# Approximate values from a learned model for materials that may not exist

When Mn5Al8 (R3m) is calculated with ML-DFT (r2SCAN), the B_0 is 89 GPa. We ran ML-hybrid DFT (HSE06) on LuSb24Bi7S48 (Cm) and found that its predicted band gap E_g is 1.72 eV. When the (01-12) surface of SrLaAsS (R3m) (from the bulk band edges) is calculated with ML-r²SCAN+rVV10, the valence band maximum below the vacuum level is 3.93 eV. When Ga3CrTe6 (C2/m) is calculated with an ML model of a calculation of effective masses (r²SCAN on HSE06+D3's structure, without spin-orbit coupling), the mean hole effective mass m_h* is 0.58 m_e. When a BCrO3(11-20) slab (#161) is calculated with ML-DFT (r2SCAN), the surface energy per unit area is 1.67 J/m². We ran ML-DFT (r2SCAN) on Be4B on 4H-SiC(000-1) and found that its energy per unit interface area is 1.87 J/m². When Ga (010)/NaTaO3 (120) (orthorhombic perovskite type) is calculated with ML-r²SCAN+rVV10 with HSE06 band edges, the n-type Schottky barrier height is 0.00 eV. We ran ML-r²SCAN+rVV10 with HSE06 band edges on a film of Zn3Mo2O9 (001) on PbS (110) and found that its VBO (Zn3Mo2O9 relative to PbS) is -2.61 eV.